Ba2Sn4Bi5 (No. 12)
functional: ML-r²SCAN+rVV10
reflectivity (450 nm): 62.3 %

SiRhNi3 (Cmcm)
functional: ML-DFT-r2SCAN
reflectivity (450 nm): 57.0 %

Hg4AsSb2O (No. 63)
functional: ML-r²SCAN+rVV10
reflectivity (450 nm): 52.3 %

NpF (P4/nmm)
functional: ML-r²SCAN+rVV10
reflectivity (450 nm): 40.8 %